Approximate values from a learned model for materials that may not exist (not simulated directly):

When MnTiPaO6 (space group C2/c) is calculated with ML-r2SCAN shifted to the HSE06 gap, the onset of direct absorption at 10 per μm is 3.09 eV.

We ran ML-r2SCAN+rVV10 shifted to the HSE06 gap on Fr$_2$RbLuCl$_6$ (space group Fm$\bar{3}$m) and found that its onset of direct absorption at 10 per μm is 7.15 eV.

We ran ML-r2SCAN+rVV10 shifted to the HSE06 gap on ordered Cs$_{1.5}$K$_{0.5}$PuSe$_3$ (space group C2/m) and found that its onset of direct absorption at 10 per μm is 1.56 eV.

We ran ML-r2SCAN shifted to the HSE06 gap on FrCsK$_4$Mg$_2$H$_{10}$ (space group I4/mcm) and found that its onset of direct absorption at 10 per μm is 4.74 eV.

When ordered Ba$_{0.8}$Ca$_{0.2}$ZrO$_3$ (space group P4/mmm) is calculated with ML-r2SCAN shifted to the HSE06 gap, the onset of direct absorption at 10 per μm is 5.53 eV.

When NaNiMoWO8 (space group P-3) is calculated with ML-r2SCAN+U shifted to the HSE06 gap, the onset of direct absorption at 10 per μm is 2.62 eV.

When KTlCdBr$_6$ (space group P312) is calculated with ML-r2SCAN+rVV10 shifted to the HSE06 gap, the onset of direct absorption at 10 per μm is 3.17 eV.

We ran ML-r2SCAN shifted to the HSE06 gap on GeBPO$_5$ (space group C2/c) and found that its onset of direct absorption at 10 per μm is 5.71 eV.

When CsAlSb$_2$O$_7$ (space group P$\bar{1}$) is calculated with ML-r2SCAN shifted to the HSE06 gap, the onset of direct absorption at 10 per μm is 5.39 eV.

We ran ML-r2SCAN shifted to the HSE06 gap on K3Na(SO4)2 (space group C2/c) and found that its onset of direct absorption at 10 per μm is 9.19 eV.

We ran ML-r2SCAN shifted to the HSE06 gap on ZrMo2O8 (space group C2/c) and found that its onset of direct absorption at 10 per μm is 4.78 eV.

We ran ML-r2SCAN shifted to the HSE06 gap on KSrScSi$_2$O$_7$ (space group P2$_1$/c) and found that its onset of direct absorption at 10 per μm is 7.44 eV.

When Ba2Ra3P4 (space group P21/c) is calculated with ML-r2SCAN+rVV10 shifted to the HSE06 gap, the onset of direct absorption at 10 per μm is 2.10 eV.

When C$_2$H$_{14}$F$_4$O$_5$SZr (space group P$\bar{1}$) is calculated with ML-r2SCAN+rVV10 shifted to the HSE06 gap, the onset of direct absorption at 10 per μm is 6.59 eV.

We ran ML-r2SCAN+rVV10 shifted to the HSE06 gap on Na$_2$SrSiS$_4$ (space group I$\bar{4}$2m) and found that its onset of direct absorption at 10 per μm is 5.22 eV.

When NaBa$_4$B$_{10}$O$_{18}$BrH$_2$ (space group P2$_1$/c) is calculated with ML-r2SCAN shifted to the HSE06 gap, the onset of direct absorption at 10 per μm is 7.30 eV.

When K2I2Br3 (space group Cmce) is calculated with ML-r2SCAN+rVV10 shifted to the HSE06 gap, the onset of direct absorption at 10 per μm is 2.65 eV.

We ran ML-r2SCAN+U shifted to the HSE06 gap on LiCrAs$_2$O$_7$ (space group P2$_1$) and found that its onset of direct absorption at 10 per μm is 5.69 eV.

When HgVS$_2$(PS$_4$) (space group P2$_1$/c) is calculated with ML-r2SCAN shifted to the HSE06 gap, the onset of direct absorption at 10 per μm is 2.46 eV.

We ran ML-r2SCAN shifted to the HSE06 gap on Ag$_5$FeF$_8$ (space group I$\bar{4}$m2) and found that its onset of direct absorption at 10 per μm is 4.00 eV.

When MgSbS$_2$Cl (space group P2$_1$/m) is calculated with ML-r2SCAN+rVV10 shifted to the HSE06 gap, the onset of direct absorption at 10 per μm is 3.24 eV.

We ran ML-r2SCAN+rVV10 shifted to the HSE06 gap on K$_2$LiScP$_2$ (space group Ibam) and found that its onset of direct absorption at 10 per μm is 2.87 eV.

We ran ML-r2SCAN shifted to the HSE06 gap on YTmMgNiF$_{10}$ (space group C2/c) and found that its onset of direct absorption at 10 per μm is 8.59 eV.

When NaLiPaCl6 (space group P-31c) is calculated with ML-r2SCAN+rVV10 shifted to the HSE06 gap, the onset of direct absorption at 10 per μm is 6.55 eV.

When SrInF$_5$ (space group C2/c) is calculated with ML-r2SCAN+rVV10 shifted to the HSE06 gap, the onset of direct absorption at 10 per μm is 8.19 eV.

When Li$_2$Ge$_3$Te$_2$O$_{13}$ (space group P1) is calculated with ML-r2SCAN shifted to the HSE06 gap, the onset of direct absorption at 10 per μm is 5.11 eV.

When GeSb$_2$Se$_4$ (space group C2/m) is calculated with ML-r2SCAN shifted to the HSE06 gap, the onset of direct absorption at 10 per μm is 1.31 eV.

When Re2O4Cl5 (space group P-1) is calculated with ML-r2SCAN+rVV10 shifted to the HSE06 gap, the onset of direct absorption at 10 per μm is 2.85 eV.

When NaGa(SO$_4$)$_2$ (space group P$\bar{3}$) is calculated with ML-r2SCAN shifted to the HSE06 gap, the onset of direct absorption at 10 per μm is 8.23 eV.

We ran ML-r2SCAN shifted to the HSE06 gap on In3SnP7 (space group P21/m) and found that its onset of direct absorption at 10 per μm is 1.98 eV.

When KHICl (space group Pm) is calculated with ML-r2SCAN+rVV10 shifted to the HSE06 gap, the onset of direct absorption at 10 per μm is 5.85 eV.

When Na3SbO4 (space group Fmmm) is calculated with ML-r2SCAN shifted to the HSE06 gap, the onset of direct absorption at 10 per μm is 5.07 eV.